Machine-learning estimates, not calculations

ML-predicted r2SCAN+rVV10 predicts that an In(110)/RbHoS2(0001) stack (remark: this method failed a lab check: work of separation) has an interface separation energy of 0.25 J m⁻².

ML-predicted r2SCAN+rVV10 gives Ama2 Sr2SnS4(100) on Fm-3m Cs2PtCl6(100) an interface separation energy of 0.32 J m⁻².